Q: What does ML-r²SCAN give for amorphous SiO2/HfO2 with a mixed-oxide dipole layer (50% Pb, 50% Th) (remark: a learned potential made the glass; this method failed a lab check; the HfO2 is largely crystalline)?
A: The threshold-voltage change (ΔV_TH) is -0.616 V.

Q: What does ML-r²SCAN give for amorphous SiO2/HfO2 with an oxide layer of 75% Y and 25% Ra (remark: a learned potential made the glass; this method failed a lab check; the HfO2 is largely crystalline)?
A: The threshold-voltage change (ΔV_TH) is -0.636 V.

Task: estimate the ML-r²SCAN result for amorphous SiO2/HfO2 with a mixed-oxide dipole layer (75% Na, 25% In) (remark: a learned potential made the glass; this method failed a lab check; the HfO2 is largely crystalline).
Answer: threshold-voltage change (ΔV_TH) -1.331 V

Q: What does ML-r²SCAN give for amorphous SiO2/HfO2 with a mixed-oxide dipole layer (75% Pa, 25% Be) (remark: a learned potential made the glass; this method failed a lab check; the HfO2 is largely crystalline)?
A: The threshold-voltage change (ΔV_TH) is -0.141 V.

Q: What does ML-r²SCAN give for amorphous SiO2/HfO2 with a mixed-oxide dipole layer (75% Ti, 25% Nb) (remark: a learned potential made the glass; this method failed a lab check; the HfO2 is largely crystalline)?
A: The threshold-voltage change (ΔV_TH) is -0.121 V.

Task: estimate the ML-r²SCAN result for amorphous SiO2/HfO2 with a mixed-oxide dipole layer (75% Dy, 25% Gd) (remark: a learned potential made the glass; this method failed a lab check; the HfO2 is largely crystalline).
Answer: threshold-voltage change (ΔV_TH) -0.401 V

Q: What does ML-r²SCAN give for amorphous SiO2/HfO2 with a mixed-oxide dipole layer (75% Po, 25% B) (remark: a learned potential made the glass; this method failed a lab check; the HfO2 is largely crystalline)?
A: The threshold-voltage change (ΔV_TH) is -0.895 V.

Q: What does ML-r²SCAN give for amorphous SiO2/HfO2 with an oxide layer of 75% Pb and 25% Ag (remark: a learned potential made the glass; this method failed a lab check; the HfO2 is largely crystalline)?
A: The threshold-voltage change (ΔV_TH) is -0.926 V.